Surrogate-model predictions

CuAl2(110) [I4/mcm]/AgYTe2(101) [P-421m] stack by estimated r2SCAN+rVV10 (remark: this method failed a lab check: work of separation) => work of separation 1.04 J/m²
Mo5Si3(100) [I4/mcm]/LuN(100) [Fm-3m] stack by estimated r2SCAN+rVV10 (remark: this method failed a lab check: work of separation) => work of separation 2.45 J/m²
interface between Ag(111) and GaN(10−10) (wurtzite type) by estimated r2SCAN+rVV10 (remark: this method failed its lab check) => work of separation 1.4 J/m²
PrMg(110) [Pm-3m]/Zr3Te(110) [I-4] stack by estimated r2SCAN+rVV10 => work of separation 2.29 J/m²
interface between Ru(0001) and AlPO4(10−12) (berlinite type) by estimated r2SCAN+rVV10 (remark: this method failed a lab check: a work of adhesion's change between two substrates) => work of separation 1.05 J/m²
P-43m Cu3NbS4(110) on Pnma CsPbBr3(010) by estimated r2SCAN+rVV10 => work of separation 0.62 J/m²
LaMg3(110) [Fm-3m]/Ni(110) [Fm-3m] stack by estimated r2SCAN+rVV10 => work of separation 3.38 J/m²
interface between Zn(0001) and Si-ended Ti3SiC2(0001) (312 MAX type) by estimated r2SCAN+rVV10 (remark: this method has passed no lab check, and failed one on pairs that react) => work of separation 1.71 J/m²
ScB2(10-11) [P6/mmm]/Pd3S(001) [Cmcm] stack by estimated r2SCAN+rVV10 => work of separation 3.31 J/m²
P4/mmm BaNb4O6(001) on F-43m VFeSb(100) by estimated r2SCAN+rVV10 (remark: this method failed a lab check: work of separation) => work of separation 1.84 J/m²
LaGa2(0001) [P6/mmm]/PdAs2(111) [Pa-3] stack by estimated r2SCAN+rVV10 => work of separation 3.28 J/m²
I41/amd YSi2(001) on Fd-3m MgAl2O4(100) by estimated r2SCAN+rVV10 (remark: this method failed a lab check: work of separation) => work of separation 1.73 J/m²